Estimates for ideal, clean interfaces

| Compound | Functional | Remark | Work of separation [J/m²] |
|---|---|---|---|
| P6$_3$/mmc YCuO$_2$ (10$\bar{1}$0) with a Pm$\bar{3}$m CoAl (100) overlayer | estimated r2SCAN+rVV10 | this method failed a lab check: work of separation | 2.31 |
| Fd$\bar{3}$m Si (100) with a Fm$\bar{3}$m Pd (110) overlayer | estimated r2SCAN+rVV10 | this method failed a lab check: work of separation | 5.26 |